Machine-learning estimates, not calculations

Within ML-estimated r2SCAN+rVV10, the tetragonal InGaP$_{2}$(112) [zincblende (110)]/cubic ZnAl$_{2}$O$_{4}$(110) interface is found to have a work per unit area to separate the interface into two free surfaces of 1.23 J/m2.
the bcc Na(100)/cubic Li$_{3}$Sb(100) interface was studied in ML-estimated r2SCAN+rVV10 (remark: this method failed a lab check: work of separation), where its work per unit area to separate the interface into two free surfaces equals 0.59 J/m2.